Machine-learning estimates, not calculations

[estimated r2SCAN+rVV10] Os (0001) coating on orthorhombic perovskite-type YAlO3 (100) (remark: this method failed a lab check: a work of adhesion's change between two substrates): interfacial work of separation = 1.43 J m-2
[estimated r2SCAN+rVV10] TiNiSn (110)/CuInSe2 (101): interfacial work of separation = 1.76 J m-2
[estimated r2SCAN+rVV10] P6/mmm AlB2(0001) on P-31m Ta2N(0001): interfacial work of separation = 7.01 J m-2
[estimated r2SCAN+rVV10] Pd (001) coating on wurtzite-type AlN (11−20) (remark: this method failed its lab check): interfacial work of separation = 2.46 J m-2
[estimated r2SCAN+rVV10] P63/mmc Hf(10-11) on F-43m AlAs(100) (remark: this method failed a lab check: work of separation): interfacial work of separation = 2.78 J m-2
[estimated r2SCAN+rVV10] Sb2Te2Se (0001)/cubic ZrO2 (110): interfacial work of separation = 0.45 J m-2
[estimated r2SCAN+rVV10] Fm-3m ThP(100) on R-3m NaHF2(01-12) (remark: this method failed a lab check: work of separation): interfacial work of separation = 0.6 J m-2
[estimated r2SCAN+rVV10] ScSe (100)/Zr2InN (0001): interfacial work of separation = 2.16 J m-2